CoAl(110)/HfSi(210) interface; ML-r2SCAN+rVV10 (remark: this method failed a lab check); work of separation: 3.3 J/m²
intermetallic Ca₄CoAu (F-43m); ML-DFT (r2SCAN); shear modulus: 14 GPa
amorphous Si91Al9 oxide; ML-DFT (r2SCAN) (remark: a learned potential made the glass); predicted gap with tail states: 5.2 eV
LiLaErTlSe4 (P21/c); ML-DFT (r2SCAN); static permittivity: 22